Machine-learning estimates, not calculations

ML-predicted r²SCAN gives vacancy-assisted diffusion of substitutional molybdenum on indium sites in zinc blende indium(III) phosphide (space group F$\bar{4}$3m) (q = 0) a migration barrier of 2 eV.
surrogate HSE06 predicts that an Ag$_\text{Ge}$-As$_\text{Ge}$ pair in germanium-I has a complex binding energy ((Ag$_\text{Ge}$–As$_\text{Ge}$)$^{0}$ formed from Ag$_\text{Ge}^{-1}$ + As$_\text{Ge}^{+1}$, > 0 is attractive) of 0.83 eV.
ML-HSE06 gives a Mo$_\text{Ga}$-Sc$_\text{Ga}$ pair in hexagonal gallium(III) nitride (remark: shallow levels aren't counted) an E(+1/0) - E$_{VBM}$ of 2.49 eV.
ML-predicted HSE06 predicts that Ca on C's site next to interstitial Be in 4H-SiC (space group P63mc) (remark: shallow levels aren't counted) has an E(+2/+1) - E$_{VBM}$ of 0.73 eV.
ML-r²SCAN predicts that B migration by the interstitial mechanism in AlAs (space group F-43m) (zinc-blende, charge +3) has a migration barrier of 0.69 eV.
ML-predicted HSE06 predicts that Lu on Sn's site next to Nb on Sn's site in rutile SnO2 (space group P42/mnm) (remark: shallow levels aren't counted) has an E(+1/0) - E$_{VBM}$ of 0.35 eV.
estimated HSE06 gives K on Ge's site next to S on O's site in alpha-quartz GeO2 (space group P3121) a complex binding energy (neutral defects, > 0 is attractive) of 3.84 eV.
estimated HSE06 gives a Sc$_\text{Si}$-V$_\text{Si}$ pair in zinc blende Si$_{0.5}$Ge$_{0.5}$ (ordered arrangement of the alloy atoms) a complex binding energy ((Sc$_\text{Si}$–V$_\text{Si}$)$^{-2}$ formed from Sc$_\text{Si}^{-1}$ + V$_\text{Si}^{-1}$, > 0 is attractive) of 0.07 eV.
ML-estimated HSE06 predicts that a Be$_\text{Zn}$-Ca$_\text{Zn}$ pair in wurtzite zinc(II) oxide (space group P6$_{3}$mc) has a complex binding energy ((Be$_\text{Zn}$–Ca$_\text{Zn}$)$^{+1}$ formed from Be$_\text{Zn}^{+1}$ + Ca$_\text{Zn}^{0}$, > 0 is attractive) of 0.32 eV.
ML-estimated r²SCAN predicts that Lu$_\text{i}$ migration in monoclinic hafnium dioxide (space group P2$_{1}$/c) (q = +3) has a migration barrier of 2.28 eV.
surrogate HSE06 predicts that Be on Si's site next to interstitial O in beta-Si3N4 (space group P63/m) has a complex binding energy ((Be$_\text{Si}$–O$_\text{i}$)$^{+1}$ formed from Be$_\text{Si}^{0}$ + O$_\text{i}^{+1}$, > 0 is attractive) of 1.83 eV.
ML-estimated HSE06 predicts that a Be$_\text{Hf}$-Y$_\text{Zr}$ pair in ordered Hf$_{0.5}$Zr$_{0.5}$O$_{2}$ (space group Pc) (ordered arrangement of the alloy atoms) has a complex binding energy (Fermi level at the host's own trapped hole's level, > 0 is attractive) of 1.32 eV.